At the ML-r²SCAN level, Mg8GaAl4 in No. 38 shows an energy width ΔE of the hyperbolic window of 0.000 eV.
At the ML-r²SCAN level, Pd7As2Ag in I4/mmm shows an energy width ΔE of the hyperbolic window of 0.000 eV.
According to ML-r²SCAN, GdYZnGe in Amm2 has an energy width ΔE of the hyperbolic window of 0.000 eV.
According to ML-r²SCAN, In6CuPd8Au in No. 165 has an energy width ΔE of the hyperbolic window of 0.000 eV.
At the ML-r²SCAN level, VMo in No. 74 shows an energy width ΔE of the hyperbolic window of 0.000 eV.
At the ML-r²SCAN level, LaIr2SnAs in Pm shows an energy width ΔE of the hyperbolic window of 0.000 eV.
At the ML-r²SCAN level, Zn6Fe5Mn in No. 65 shows an energy width ΔE of the hyperbolic window of 0.000 eV.
According to ML-r²SCAN, CuRh2P8 in C2/m has an energy width ΔE of the hyperbolic window of 0.000 eV.
According to ML-r²SCAN, SrYRh4B4 in P4/mmm has an energy width ΔE of the hyperbolic window of 0.000 eV.
At the ML-r²SCAN level, TiThNb2C4 in No. 10 shows an energy width ΔE of the hyperbolic window of 0.000 eV.
According to ML-r²SCAN, La4RhIn2Zn in No. 166 has an energy width ΔE of the hyperbolic window of 0.000 eV.
At the ML-r²SCAN level, VCoNiGe in No. 119 shows an energy width ΔE of the hyperbolic window of 0.000 eV.
According to ML-r2SCAN+rVV10, Si5PdSe4 in No. 139 has an energy width ΔE of the hyperbolic window of 0.001 eV.
According to ML-r²SCAN, CaBi5 in No. 11 has an energy width ΔE of the hyperbolic window of 0.000 eV.
At the ML-r²SCAN level, CaAu2GeAl in No. 129 shows an energy width ΔE of the hyperbolic window of 0.000 eV.
According to ML-r²SCAN, Ti4Sn4PdAu in R-3m has an energy width ΔE of the hyperbolic window of 0.000 eV.
According to ML-r²SCAN, Be7Cu17Si2 in Fmm2 has an energy width ΔE of the hyperbolic window of 0.000 eV.
According to ML-r²SCAN, Cu4MoO5 in No. 129 has an energy width ΔE of the hyperbolic window of 0.002 eV.
According to ML-r²SCAN, Sc2TiIr3 in Cmmm has an energy width ΔE of the hyperbolic window of 0.000 eV.
According to ML-r²SCAN, BaNiAl4 in No. 51 has an energy width ΔE of the hyperbolic window of 0.000 eV.
At the ML-r²SCAN level, VN9Mg2 in No. 123 shows an energy width ΔE of the hyperbolic window of 0.140 eV.
According to ML-r²SCAN, HfZrAu2Si4 in No. 99 has an energy width ΔE of the hyperbolic window of 0.000 eV.
At the ML-r²SCAN level, Sr5Al4Ga in I4/mmm shows an energy width ΔE of the hyperbolic window of 0.000 eV.
At the ML-r²SCAN level, Lu6PdZn in No. 139 shows an energy width ΔE of the hyperbolic window of 0.000 eV.